{"formula": "(112) CrRh₂Si surface", "sg": "I4/mmm, #139", "xc": "ML-PBEsol", "work function [eV]": 4.78}
{"formula": "(110) LuMnPd surface", "sg": "F4̄3m, #216", "xc": "ML-r2SCAN", "work function [eV]": 3.61}
{"formula": "Zr2TaN3", "sg": "I4/mmm", "case": "(001) surface", "xc": "ML-r2SCAN", "work function [eV]": 2.16}
{"formula": "La2Y10Mg3Zn8In3", "sg": "C2/m", "case": "(201) surface", "xc": "ML-r²SCAN+rVV10", "work function [eV]": 3.37}